# Surrogate-model predictions for real and hypothetical materials

formula, theory, interface spacing [Å]
film of Ca(111) on FeB-type TiSi(001), ML-r²SCAN+rVV10, 2.22
film of NiAl(110) on rutile-type RuO₂(101), ML-r²SCAN+rVV10, 1.25
film of Pb(111) on Ti-ended 211 MAX-type Ti₂GaC(0001), ML-r²SCAN+rVV10, 2.45
film of V(110) on MnP-type NiSi(011), ML-r²SCAN+rVV10, 1.74